Predictions of a model fitted to DFT for materials that may not exist:

[ML-r²SCAN] HfSiO4–crystalline Zr3HfN4 interface (remark: a learned potential made the glass; this method failed a lab check): effective work function = 3.90 eV
[ML-r²SCAN] (01-18) rhombohedral Co2Ge3 surface (space group R-3m): work function = 4.62 eV
[ML-HSE] cubic Ba3PtO4 (space group I-43m): estimated band gap = 2.97 eV
[ML-RPBE] Cr4N (space group Cmce), (010) surface: adsorption energy of H by RPBE = -0.58 eV